Surrogate-model predictions for real and hypothetical materials:

crystal; symmetry; system; theory; remark; result
HfRh3 on an AlN (10-10) substrate; -; -; ML-r2SCAN with HSE06 band edges; this method failed a lab check; n-SBH 2.95 eV
glassy (SnO2)0.84(B2O3)0.064(SiO2)0.064(ZnO)0.032; -; -; ML-r2SCAN with HSE06's shift; "a learned potential made the glass; this method failed a lab check"; predicted Tauc optical gap 2.52 eV
Sr6BiSc(BO3)6; R-3; -; ML-r2SCAN+U; without LO-TO splitting; maximum zone-center phonon frequency (no LO-TO splitting) 1340 cm⁻¹
CdZn4GdAlO8(10-11); R3m; -; ML-r²SCAN; -; surface energy γ 1.09 J/m^2
Ga0.875In0.125As/Al0.4375Ga0.5625As0.0625Sb0.9375 interface, (001) orientation, at the in-plane lattice constant of InP; -; -; ML-HSE06 + spin-orbit coupling; this method failed a lab check; CBO (Al0.4375Ga0.5625As0.0625Sb0.9375 − In0.125Ga0.875As) 0.79 eV
Na3GdCl6; C2; -; ML-r2SCAN+rVV10; -; compression modulus 20.9 GPa
Aea2 Si2CN4(100) on Fm-3m BaO(100); -; -; ML-r2SCAN+rVV10; this method failed a lab check; work of separation 1.51 J/m^2
amorphous Si56Y28Er16 oxide; -; -; an ML model of a learned potential; -; density (d) 3.82 g/cm^3
glassy (SnO2)0.731(Al2O3)0.143(ZnO)0.126; -; -; ML-r2SCAN+rVV10; a learned potential made the glass; formation energy E_f -2.05 eV/atom
delafossite PtCoO2 (01-12)/InSe (0001) (P-6m2) interface; -; -; ML-r2SCAN+rVV10; this method failed a lab check; work of separation 0.52 J/m^2
Sc2Mn3Rh; P6_3/mmc; -; ML-r²SCAN; -; formation enthalpy -0.40 eV/atom
LiUCu25Si3S21; Cmcm; neutral U vacancy, U-rich; ML-r2SCAN+rVV10; -; ΔEf 4.60 eV
P42/mnm MgF2(110) on F-43m ThNiSn(110); -; -; ML-r2SCAN+rVV10; this method failed a lab check; work of separation 0.78 J/m^2
Ac2Zr2O7; Fd-3m; interstitial O (O_i) diffusion, ion charge: -2, path: the easiest; ML-r2SCAN on a learned potential's paths; -; migration barrier Em 1.98 eV
Sc2NiAg3; Pmm2; -; ML-r²SCAN; -; free-carrier plasma frequency 4.50 eV
Cu5AgZn6; R3m; -; ML-r²SCAN; -; compression modulus 129 GPa
Ni2TeO5(001); Cmcm; -; ML-r²SCAN; -; E_vac − E_VBM 6.03 eV
Sc9VNi5As2Ir6; I4mm; -; ML-r²SCAN; -; shear modulus G 67 GPa
NaLa2InS5; Cmc2_1; -; ML-HSE; -; predicted E_gap 2.37 eV
AgMg2InTe4; I-42m; Li on Mg's site, in the growth that favours it most; ML-r2SCAN+rVV10 with HSE06 band edges; further charges may be stable; midgap formation energy 0.20 eV
perovskite Mn2CrSbO6(011); -; from the bulk band edges; ML-HSE; -; E_vac − E_VBM 6.23 eV
VSi2 (vanadium disilicide); Fddd; (001) slab; ML-GGA-PBEsol; -; E_vac − EF 4.12 eV
C24H32PdN4O6; P-1; -; ML-r2SCAN+rVV10; -; shear modulus G 5.8 GPa
CsCa3BiO6; Cc; -; ML-r²SCAN; -; static dielectric constant 12.5
SrTh3PS3; P4/mmm; -; ML-r2SCAN+rVV10; -; formation enthalpy -2.05 eV/atom
Cu3NbO4; C2/c; Nb–Cu antisite pair, charge: 0; ML-r²SCAN; -; swap energy ΔE_swap for two nearby atoms 3.90 eV
Cd2GeTe4; I-4; (101) surface; ML-r2SCAN+rVV10; -; E_vac − E_VBM 5.30 eV
Zr9Sc3Zn4Co16; Pmmm; -; ML-r²SCAN; -; compression modulus 133 GPa
amorphous Zr76Ca24 oxide; -; -; ML-r2SCAN with HSE06's shift; "a learned potential made the glass; this method failed a lab check"; predicted Tauc optical gap 5.22 eV
Ba3SrF8; I4/mmm; -; ML-r²SCAN; -; predicted E_gap 7.26 eV
Ag(111) on SrF2(111) (fluorite structure); -; -; ML-r2SCAN+rVV10 with HSE06 band edges; -; n-SBH 3.66 eV
PbGe0.75Zr0.25O3/NaSbO3 interface, (001) orientation, at the in-plane lattice constant of Ca0.5Pb0.5TiO3; -; -; an ML model of a dielectric-dependent hybrid + spin-orbit coupling; this method failed a lab check; VBO (PbZr0.25Ge0.75O3 − NaSbO3) 1.63 eV